Surrogate-model predictions

Formula, Space group, Case, Functional, Result
m-HfO2, -, pair made of a Cu interstitial and a F atom occupying an O lattice site, ML-predicted DFT-HSE06, binding energy for neutral defects (isolated defects minus complex) 1.45 eV
rhombohedral LaAlO3, "R-3c, rhombohedral", pair made of a F atom occupying an O lattice site and a Be atom occupying a La lattice site, surrogate DFT-HSE06, binding energy for Be_La[0] + F_O[1+] -> (Be_La–F_O)[1+] (isolated defects minus complex) 0.36 eV
Si2N2O, Cmc21, Ge on Si's site next to Sc on Si's site, surrogate DFT-HSE06, "binding energy for n-type limit, E_F = E_c (isolated defects minus complex) -0.87 eV"
2H-MoS2, P63/mmc, Br on S's site next to Ga on Mo's site, estimated DFT-HSE06, binding energy for neutral defects (isolated defects minus complex) 2.03 eV
rutile GeO2, -, pair made of a Cl interstitial and a F atom occupying an O lattice site, ML-estimated DFT-HSE06, binding energy for neutral defects (isolated defects minus complex) 2.59 eV
HfSiO4, "I41/amd, tetragonal", pair made of an In atom occupying a Si lattice site and a C atom occupying an O lattice site, estimated DFT-HSE06, "binding energy for p-type limit, E_F = E_v (isolated defects minus complex) 2.75 eV"
wurtzite GaN, -, pair made of a Re atom occupying a Ga lattice site and a P atom occupying a Ga lattice site, ML-predicted DFT-HSE06, binding energy for P_Ga[0] + Re_Ga[0] -> (P_Ga–Re_Ga)[0] (isolated defects minus complex) 1.2 eV
Si-I, -, pair made of a Cl interstitial and substitutional Au, surrogate DFT-HSE06, binding energy for neutral defects (isolated defects minus complex) 1.64 eV
ordered Hf0.5Zr0.5O2, "Pc, monoclinic", "pair made of a Si atom occupying a Zr lattice site and a K atom occupying a Zr lattice site, ordered arrangement of the alloy atoms", ML-estimated DFT-HSE06, binding energy for K_Zr[1+] + Si_Zr[0] -> (K_Zr–Si_Zr)[1+] (isolated defects minus complex) 1.83 eV
tetragonal SrTiO3, I4/mcm, B on Ti's site next to In on Sr's site, ML-predicted DFT-HSE06, binding energy for B_Ti[0] + In_Sr[1+] -> (B_Ti–In_Sr)[1+] (isolated defects minus complex) 0.12 eV
cubic Y2O3, "Ia-3, cubic", pair made of the O vacancy and a Sc atom occupying an Y lattice site, ML-DFT-HSE06, binding energy for neutral defects (isolated defects minus complex) 0.15 eV
diamond (C), -, pair made of substitutional Ge and substitutional Ca, surrogate DFT-HSE06, binding energy for neutral defects (isolated defects minus complex) 2.37 eV
β-Si3N4, -, pair made of a S atom occupying a N lattice site and an Al atom occupying a Si lattice site, estimated DFT-HSE06, binding energy for Al_Si[0] + S_N[1+] -> (Al_Si–S_N)[1+] (isolated defects minus complex) 0.43 eV
4H-SiC, P63mc, Zn on Si's site next to interstitial Mn, ML-estimated DFT-HSE06, binding energy for Zn_Si[2−] + Mn_i[1+] -> (Zn_Si–Mn_i)[1−] (isolated defects minus complex) 1.89 eV
rutile SnO2, P42/mnm, C on O's site next to a vacancy of Sn, ML-predicted DFT-HSE06, binding energy for neutral defects (isolated defects minus complex) 7.64 eV
sapphire (Al2O3), -, pair made of a Cu interstitial and an Ag atom occupying an Al lattice site, estimated DFT-HSE06, binding energy for E_F = E_v + E_g/2 (isolated defects minus complex) 1.32 eV